Machine-learning estimates, not calculations

* F-43m AlAs(110) on I4mm BaSrTi2O6(100) [perovskite (110)]: ML-r²SCAN+rVV10 ideal work of separation (W_sep) 1.56 J/m²
* P4₂/mnm MoO₂(101) on P3₂21 SiO₂(10-10): ML-r²SCAN+rVV10 (remark: this method failed a lab check: work of separation) ideal work of separation (W_sep) 3.86 J/m²